Estimates, from a fitted model

For each compound: ML-estimated lattice constant c [ångströms]; ML-estimated atomic volume [Å³]; ML-estimated Debye temperature [K]
FeSe0.47S0.53 (P4/nmm) 6.55, 18.16, 230
Rb3Ta3In2Se12 (P-62m) 10.39, 30.0, 150
Ba7Nb6O21 (R-3) 18.84, 14.21, 400
Cs6CoS4 (P63mc) 8.95, 37.8, 130
Eu3SbWO9 (P3) 7.16, 13.45, 350
Zr1.66Nb0.34AlC (P63/mmc) 16.80, 16.38, 530
GdNiCoO4 (I4/mmm) 10.00, 11.06, 410
YbTa3O9 (R-3) 10.37, 12.18, 400
CsIF2 (R-3m) 14.28, 26.2, 140
Gd2Al3 (P-3m1) 7.19, 22.2, 320
Hf4.99Sc0.01Ga0.16Sn3 (P63/mcm) 6.25, 21.6, 250
GdRu4B4 (P42/nmc) 5.90, 11.75, 460
GdAgIn (P-62m) 3.846, 23.3, 210
EuFe2Si2 (I4/mmm) 11.31, 16.43, 360
Gd0.08Ce0.92Ni3 (P63/mmc) 16.61, 14.71, 280
Mn3Te6As2 (P-31c) 13.14, 27.4, 160